# Surrogate-model predictions for real and hypothetical materials (not calculations)

We ran ML-r²SCAN on the Eu/AlGaN2 (0001) contact and found that its γ_int is 0.12 J/m^2.
We ran ML-r²SCAN on the Cu2As/c-BN (110) contact and found that its γ_int is 3.47 J/m^2.
We ran ML-r²SCAN on the HfMo2/4H-SiC (0001) contact and found that its γ_int is 0.52 J/m^2.
We ran ML-r²SCAN on the YRh5/BP (110) contact and found that its γ_int is -0.11 J/m^2.
When IrSn on AlGaN2(0001) is calculated with ML-r²SCAN, the γ_int is 1.60 J/m^2.
We ran ML-r²SCAN on the Co2Si/CdTe (110) contact and found that its γ_int is 1.60 J/m^2.
We ran ML-r²SCAN on the Nb5Te4/Si (001) contact, with interfacial C and found that its γ_int is 0.91 J/m^2.
When the Ru2B3/AlP (001) contact is calculated with ML-r²SCAN, the γ_int is 1.33 J/m^2.
When the Ti3SiC2/α-Ga2O3 (0001) contact is calculated with ML-r²SCAN, the γ_int is -3.91 J/m^2.
When the PdZn/GaP (110) contact is calculated with ML-r²SCAN, the γ_int is 1.07 J/m^2.
We ran ML-r²SCAN on the CoGa/CdS (0001) contact and found that its γ_int is 0.63 J/m^2.
We ran ML-r²SCAN on the Nb2AlC/ZnSe (001) contact and found that its γ_int is 0.09 J/m^2.
When the ZrB12/β-Ga2O3 (100) contact is calculated with ML-r²SCAN, the γ_int is 0.00 J/m^2.
We ran ML-r²SCAN on Be2Fe on 4H-SiC(000-1) and found that its γ_int is 2.64 J/m^2.
We ran ML-r²SCAN on Hf2Ga on N-terminated diamond(110) and found that its γ_int is 4.11 J/m^2.
When the IrSi/diamond (001) contact is calculated with ML-r²SCAN, the γ_int is 3.97 J/m^2.
When the Ta5B6/diamond (001) contact is calculated with ML-r²SCAN, the γ_int is 4.44 J/m^2.
When the ScNi2Ga/InAlAs2 (110) contact is calculated with ML-r²SCAN, the γ_int is 0.13 J/m^2.
When V3Pt on GaAs(110) is calculated with ML-r²SCAN, the γ_int is 1.05 J/m^2.
We ran ML-r²SCAN on the Ti2N/Ge (001) contact and found that its γ_int is 1.09 J/m^2.
When the CuAl2/GaP (001) contact is calculated with ML-r²SCAN, the γ_int is 0.81 J/m^2.
When the YZn/InAlP2 (001) contact is calculated with ML-r²SCAN, the γ_int is -1.43 J/m^2.
We ran ML-r²SCAN on the ZrMo2/InAlAs2 (001) contact and found that its γ_int is 0.16 J/m^2.
We ran ML-r²SCAN on the V2Ga5/ZnO (0001) contact and found that its γ_int is 0.61 J/m^2.